* R-3m KNdTe2(10-11) on Fm-3m HfO2(110), fit 4: ML-r²SCAN+rVV10 with HSE06 band edges (remark: 4f levels left out) valence band offset (KNdTe2 relative to HfO2) 2.55 eV
* zinc aluminate (111) deposited on strontium tungstate (001): ML-r²SCAN+rVV10 with HSE06 band edges valence band offset (ZnAl2O4 relative to SrWO4) 1.84 eV
* F-43m BP(100) on I4/mmm Ba2ZrO4(001): ML-r²SCAN+rVV10 with HSE06 band edges valence band offset (BP relative to Ba2ZrO4) 3.16 eV
* cubic strontium zirconate (100) deposited on SrCaSi (001): ML-r²SCAN+rVV10 with HSE06 band edges valence band offset (SrZrO3 relative to SrCaSi) -3.97 eV
* hexagonal copper aluminum oxide (10-10) deposited on terbium nitride (100): ML-r²SCAN+rVV10 with HSE06 band edges (remark: 4f levels left out) valence band offset (CuAlO2 relative to TbN) -1.85 eV
* tetragonal barium titanate (110) deposited on BST50 (100) [perovskite (110)]: ML-r²SCAN+rVV10 with HSE06 band edges valence band offset (BaTiO3 relative to BaSrTi2O6) -0.11 eV
* YCuS2 (001) deposited on HfPdSn (110), lattice match 3: ML-r²SCAN+rVV10 with HSE06 band edges valence band offset (YCuS2 relative to HfPdSn) -1.53 eV
* calcium fluoride (110) deposited on CuSiS2 (101) [I-42d]: ML-r²SCAN+rVV10 with HSE06 band edges valence band offset (CaF2 relative to CuSiS2) -4.55 eV
* P-4m2 AlInAs2(112) [zincblende (110)] on I-42d AgGaS2(101): ML-r²SCAN+rVV10 with HSE06 band edges valence band offset (AlInAs2 relative to AgGaS2) 0.81 eV
* F-43m SiGe(110) on P21/c Pb2O3(10-1): ML-r²SCAN+rVV10 with HSE06 band edges valence band offset (SiGe relative to Pb2O3) 1.35 eV
* I4/mmm Nd2O2Te(101) on I4/mmm Ba2ZrO4(110): ML-r²SCAN+rVV10 with HSE06 band edges (remark: 4f levels left out) valence band offset (Nd2O2Te relative to Ba2ZrO4) 2.30 eV
* beryllium sulfide (110) deposited on lead polonide (110): ML-r²SCAN+rVV10 with HSE06 band edges valence band offset (BeS relative to PbPo) -2.08 eV
* potassium chloride (100) deposited on zinc hexafluorostannate (01-12): ML-r²SCAN+rVV10 with HSE06 band edges valence band offset (KCl relative to ZnSnF6) 4.15 eV
* neodymium oxytelluride (101) deposited on gallium arsenide (111)B, lattice match 3: ML-r²SCAN+rVV10 with HSE06 band edges (remark: 4f levels left out) valence band offset (Nd2O2Te relative to GaAs) -0.61 eV
* gadolinium indate (10-10) deposited on gallium arsenide (110): ML-r²SCAN+rVV10 with HSE06 band edges (remark: 4f levels left out) valence band offset (GdInO3 relative to GaAs) -2.51 eV
* AlInAs2 (100) [zincblende (110)] deposited on barium telluride (100): ML-r²SCAN+rVV10 with HSE06 band edges valence band offset (AlInAs2 relative to BaTe) 0.37 eV
* La3TaO7 (110) deposited on SrZn2As2 (10-11): ML-r²SCAN+rVV10 with HSE06 band edges valence band offset (La3TaO7 relative to SrZn2As2) -3.04 eV
* zirconium disulfide (0001) deposited on Al2Ge2O7 (100): ML-r²SCAN+rVV10 with HSE06 band edges valence band offset (ZrS2 relative to Al2Ge2O7) 2.57 eV
* calcium titanate (100) deposited on tin dioxide (100), lattice match 3: ML-r²SCAN+rVV10 with HSE06 band edges valence band offset (CaTiO3 relative to SnO2) -0.05 eV
* beryllium telluride (110) deposited on silicon (100), lattice match 2: ML-r²SCAN+rVV10 with HSE06 band edges valence band offset (BeTe relative to Si) -0.49 eV
* I-42d AgAlTe2(110) on P63/mmc WSe2(0001): ML-r²SCAN+rVV10 with HSE06 band edges valence band offset (AgAlTe2 relative to WSe2) -0.40 eV
* beryllium oxide (11-20) deposited on osmium diphosphide (010), lattice match 2: ML-r²SCAN+rVV10 with HSE06 band edges valence band offset (BeO relative to OsP2) -2.92 eV
* ScPdSb (110) deposited on cuprous oxide (110): ML-r²SCAN+rVV10 with HSE06 band edges valence band offset (ScPdSb relative to Cu2O) 1.48 eV
* sodium chloride (100) deposited on BaMg2P2 (10-11): ML-r²SCAN+rVV10 with HSE06 band edges valence band offset (NaCl relative to BaMg2P2) -3.86 eV